Rb₆Tl₄In₃Ag₃F₂₄ (space group P1̄) was studied in ML-r2SCAN+SOC, where its conduction-band spin splitting equals 0 meV.